Task: estimate the ML-r2SCAN meta-GGA result for Hf$_{12}$Au$_5$Mg in Immm, No. 71.
Answer: heat of formation -0.3 eV atom⁻¹

Q: What does ML-r2SCAN meta-GGA give for Pd5Ge5Au2 in C2/m?
A: The heat of formation is -0.3 eV atom⁻¹.

Task: estimate the ML-r2SCAN+rVV10 result for Ra$_2$TiO$_4$ in Pbam, No. 55.
Answer: heat of formation -3.1 eV atom⁻¹

Task: estimate the ML-r2SCAN meta-GGA result for MgZn3Sb3 in R-3.
Answer: heat of formation -0.1 eV atom⁻¹